Hf6 O25 V9 (I4<sub>1</sub>/acd), N dopant on an O site (N<sub>O</sub>), optimal growth conditions for forming the defect; ML-r²SCAN with HSE06 band edges (remark: further charges may be stable); formation energy with the Fermi level at midgap 1.17 eV
Ba2 F1 In1 O3 (P4/nmm), Mg dopant on an In site (MgIn), optimal growth conditions for forming the defect; ML-r²SCAN with HSE06 band edges (remark: further charges may be stable); formation energy with the Fermi level at midgap -0.41 eV
Ca1 Cu1 F1 S1 (P4/nmm), Ti dopant on a S site (TiS), optimal growth conditions for forming the defect; ML-r²SCAN with HSE06 band edges (remark: further charges may be stable); formation energy with the Fermi level at midgap 4.77 eV
ordered Hf<sub>0.5</sub>Ti<sub>0.5</sub>O<sub>2</sub> (P-1), H interstitial defect (H<sub>i</sub>); an ML model of the study of a defect (r²SCAN, against HSE06's band edges) (remark: further charges may be stable); mid-gap defect formation energy in the most favourable chemical-potential limit 0.21 eV
Tl2CuAsO4 (P1), Nd at the Cu position, at the chemical potential limit most favorable to the defect; ML-r²SCAN with HSE06 band edges (remark: further charges may be stable); formation energy with the Fermi level at midgap 2.88 eV
Ba1 O4 Y2 (Pnma), F dopant on an O site (FO), optimal growth conditions for forming the defect; ML-r²SCAN with HSE06 band edges (remark: further charges may be stable); formation energy with the Fermi level at midgap -1.09 eV
CdBeSe2 (Pna21), In on Cd's site, in the growth that favours it most; ML-r²SCAN with HSE06 band edges (remark: further charges may be stable); formation energy with the Fermi level at midgap 0.16 eV
Mg2ZnO3 (P-3m1), interstitial H, in the growth that favours it most; ML-r²SCAN with HSE06 band edges (remark: further charges may be stable); formation energy with the Fermi level at midgap 1.50 eV